Predictions of a model fitted to DFT for possibly hypothetical materials (not calculations):

At the ML-r2SCAN level, HgMg₂Se₃ (100) (I222, no. 23) shows an IP of 6.3 eV.

According to ML-r2SCAN, a crystalline MoNbN₂ gate electrode on amorphous hafnium silicate, interfacial oxygen 4.5 nm⁻² (remark: a learned potential made the glass) has an unrelaxed W_ad of 2.5 J m-2.

According to ML-r2SCAN, NdNaS₂ (Fd-3m, no. 227) (remark: 4f levels left out) has a predicted band-gap energy of 2.4 eV.

At the ML-r2SCAN+rVV10 level, HfU₃As₅ (P6₃/mcm, no. 193) shows a heat of formation of -1.1 eV per atom.

At the ML-r2SCAN+rVV10 with HSE06 band edges level, palladium(110)/zinc telluride (110) (remark: this method failed a lab check) shows an electron barrier height of 1.3 eV.

At the ML-r2SCAN level, an ErZn₁₂/AlGaN₂(000-1) Schottky junction shows an interfacial energy of 1.4 J m-2.

At the ML-r2SCAN level, non-crystalline Se-As-Zr (31 at.% As and 25 at.% Zr, balance Se) (remark: a learned potential made the glass) shows a static relative permittivity ε_r of 19.

According to ML-r2SCAN+rVV10, FeSrSbO₆ (11-23) (P312, no. 149) has an IP of 6.3 eV.